* PdSrMgF6 (No. 41), 300 K: ML-DFT (r2SCAN) isotopically pure lattice thermal conductivity 2.73 W/(m K)
* lithium aluminum iodide (No. 62), (011)-oriented surface, from the bulk band edges: ML-r²SCAN+rVV10 ionization potential 6.70 eV
* Sr4SiAs4 (No. 137): ML-r²SCAN+rVV10 hole mass 0.96 m_e
* a-Tm0.8B0.2O1.5 in contact with monolayer WS2: ML-r²SCAN with hybrid band edges (remark: a learned potential made the glass; this method failed a lab check; 4f levels left out) electron barrier 2.97 eV
* 2L-TcTe3: ML-r²SCAN+rVV10 (remark: this method failed a lab check) work of separation 0.397 J/m²
* Sc2AuBiO6 (No. 12): ML-r²SCAN+rVV10 hole mass 1.34 m_e
* Y2BaSe4 (No. 63): ML-r²SCAN+rVV10 hole mass 0.89 m_e
* junction between β-Ga1.25Al0.75O3 and β-Al1.5In0.25Ga0.25O3, strained to β-Al0.25Ga1.75O3 (010): an ML model of a dielectric-dependent hybrid with spin–orbit coupling (remark: this method failed a lab check) electron barrier from the first layer into the second 0.18 eV
* Sn3Ir (No. 204), Sn and Ir on each other's sites, charge: 0: ML-DFT (r2SCAN) energy to exchange two nearby atoms 3.11 eV
* Ca3N3Zn8 (No. 71): ML-DFT (r2SCAN) bulk modulus 81 GPa
* Pt2Sn15Ga4La15 (No. 2): ML-DFT (r2SCAN) predicted band gap 0.00 eV
* TiSb2/SiGe(100) Schottky contact: ML-DFT (r2SCAN) interface energy 1.00 J/m²
* HgV2TiC2 (No. 194), migration of the C interstitial, path: the easiest: ML-r²SCAN on a learned potential's paths migration barrier 1.21 eV
* KPt4Ge12 (Im-3): ML-DFT (r2SCAN) shear modulus 16.3 GPa
* CeSrRbCsF8 (No. 8): ML-DFT (r2SCAN) hole mass 14.7 m_e
* Rb2BeCl4 (P21/m): ML-hybrid DFT (HSE06) predicted band gap 6.91 eV